ML-r2SCAN predicts that SiGe(001) with an ErH2 overlayer has an energy per unit interface area of 0.40 J/m².

ML-r2SCAN+rVV10 predicts that a (10-10)-oriented MgO surface in P63mc has a valence band maximum below the vacuum level of 5.59 eV.

ML-r2SCAN predicts that MnNi6Ge6 in P6/mmm has a K0 of 152 GPa.

ML-r2SCAN gives FeIn2Cr2S6 in I4/mcm a shear modulus G of 30.4 GPa.

ML-r2SCAN+rVV10 predicts that amorphous In14Si17Sb9Te60 (at.%) (remark: a learned potential made the glass) has a Young modulus of 20.6 GPa.

ML-r2SCAN+rVV10 gives Bi in dilute solid solution in Sb in R-3m an enthalpy of solution from the pure element of 0.19 eV.

ML-r2SCAN with HSE06's shift gives amorphous ZrO2–Y2O3 (79.5 mol% ZrO2, 20.5 mol% Y2O3) (remark: a learned potential made the glass; this method failed a lab check) an estimated Tauc-plot optical bandgap of 5.19 eV.

ML-r2SCAN with HSE06 band edges gives Si(001) with a Ta2Co overlayer, with interfacial Sb (remark: this method failed a lab check) a ΦBn of 0.43 eV.

ML-r2SCAN gives a (001)-oriented TaTiB surface in Cmcm a specific surface energy of 2.99 J/m².

ML-r2SCAN gives Ca18Hf4NiAg2Pd4 in Im-3m an unscreened plasma frequency of 1.77 eV.

ML-r2SCAN+rVV10 with HSE06 band edges predicts that the Cl(S) defect in AsSF in P21/m (remark: further charges may be stable) has an acceptor ionization energy (0/−) of 2.31 eV.

ML-HSE06 predicts that NaIrF10 in C2/m has an estimated Eg of 2.13 eV.

ML-r2SCAN predicts that the interface between crystalline Ru3MoN4 and a-Al2O3, interfacial oxygen 4.5 nm⁻² (remark: a learned potential made the glass; this method failed a lab check) has an effective workfunction Φ_eff of 5.48 eV.

ML-r2SCAN+rVV10 gives TaB in Cmcm a shear modulus G of 235 GPa.

ML-r2SCAN and HSE06 predicts that Ge2NbO6 in P-1 has an ε(0) of 14.9.

ML-HSE06 with spin–orbit coupling predicts that the interface of ZnxCd1−xSe (x = 0.1875) with In0.25Al0.75As0.625Sb0.375, (001) orientation, at the in-plane lattice constant of In0.75Al0.25As (remark: this method failed a lab check) has a VBO (first layer − the second layer) of -0.93 eV.

ML-r2SCAN+rVV10 with HSE06 band edges predicts that Ge(110) with a hexagonal ZnS(0001)A overlayer has a VBO (film − the substrate) of -1.92 eV.

ML-r2SCAN gives LiGaOS in P4/nmm a ΔEf of -1.58 eV/atom.

ML-r2SCAN+rVV10 with HSE06 band edges gives Lu2O3(110) with a NaBr(100) overlayer a VBO (film − the substrate) of -0.33 eV.

ML-r2SCAN+rVV10 with HSE06 band edges gives TiAl(101) on HfGeO4(001) (scheelite structure) a ΦBn of 1.68 eV.

ML-r2SCAN predicts that amorphous Nb2O5–Ga2O3–TiO2 (40.7 mol% Nb2O5, 36.3 mol% Ga2O3, 23 mol% TiO2) (remark: a learned potential made the glass) has an ε(0) of 17.0.

ML-r2SCAN+U gives ZnFe3(CO3)4 in R32 a CBM effective mass of 2.50 m0.

ML-r2SCAN predicts that a (110)-oriented NaBeP surface in P4/nmm has a valence band maximum below the vacuum level of 3.79 eV.

ML-r2SCAN predicts that N dissolved in Cu at 800 K has a GB segregation free energy of -0.57 eV.

ML-r2SCAN+rVV10 with HSE06 band edges gives NiGeN2(101) (I-42d) with a Nb2AlC(0001) overlayer (remark: this method failed a lab check) a ΦBn of 0.89 eV.

ML-r2SCAN with HSE06's shift predicts that amorphous SiO2–B2O3–Al2O3 (82.4 mol% SiO2, 9.4 mol% B2O3, 8.2 mol% Al2O3) (remark: a learned potential made the glass; this method failed a lab check) has an estimated Tauc-plot optical bandgap of 7.45 eV.

ML-r2SCAN+rVV10 with HSE06 band edges gives HfGeO4(001) with a BaGeF6(11-20) overlayer a VBO (film − the substrate) of -2.18 eV.

ML-HSE06 gives NdHO in F-43m (remark: 4f levels left out) an estimated Eg of 4.68 eV.

ML-r2SCAN predicts that the (001) surface of Nb4GaC2 in Cmcm has a work function φ of 3.80 eV.

ML-r2SCAN predicts that Mg dissolved in Ta at 650 K has a GB segregation free energy of -0.64 eV.

ML-r2SCAN predicts that the (310) surface of SrAg2S2 in I41/amd has a valence band maximum below the vacuum level of 5.01 eV.

ML-HSE06 with spin–orbit coupling gives the interface of In0.4375Ga0.5625As0.1875P0.8125 with AlxGa1−xAs (x = 0.4375), (001) orientation, at the in-plane lattice constant of AlAs0.75P0.25 (remark: this method failed a lab check) a VBO (first layer − the second layer) of -0.10 eV.